Ca1 Cl2 F8 (No. 2), absolute temperature 300 K / ML-r2SCAN / κ_lat without phonon-isotope scattering: 1.17 W/mK
Cd1 H2 S2 (No. 2) / ML-r2SCAN+rVV10 / estimated VBM–CBM gap: 2.78 eV
ordered In0.25Ga1.75O3 (No. 2), substitutional chlorine impurity at the oxygen site / ML-r2SCAN with HSE06 band edges (remark: further charges may be stable) / (+/0) CTL above the VBM: 3.91 eV
Cu(111) on MgCO3(10−14) (calcite structure) / ML-r2SCAN+rVV10 (remark: this method failed a lab check) / interface separation energy: 0.49 J m-2
Cu2 In1 Sc2 (No. 127) / ML-HSE06 / estimated VBM–CBM gap: 0.00 eV
P-3m1 PtTe2(0001)/Pnma SrZnO2(101) stack, lattice match 2 / ML-r2SCAN+rVV10 with HSE06 band edges (remark: this method failed a lab check) / Schottky barrier to the conduction band: 2.72 eV
CuAu(101)–LaOBr(001) interface / ML-r2SCAN+rVV10 with HSE06 band edges / Schottky barrier to the conduction band: 1.77 eV
TiFe2–InAlAs2(110) interface / ML-r2SCAN / areal energy density of the interface: 1.74 J m-2
ZrRuSi–AlSb(001) interface / ML-r2SCAN with HSE06 band edges (remark: this method failed a lab check) / Schottky barrier to the conduction band: 0.99 eV
HfO2 with a NiMo metal gate / ML-r2SCAN (remark: a learned potential made the glass) / work of adhesion Wad for rigid separation: 2.37 J m-2
Ge5 La9 (No. 14) / ML-r2SCAN / enthalpy of formation: -0.78 eV atom⁻¹
amorphous Zr72Si16Ta12 / ML-r2SCAN (remark: a learned potential made the glass; the modulus is about 15% above a fully relaxed glass's) / Young's modulus (Y): 97 GPa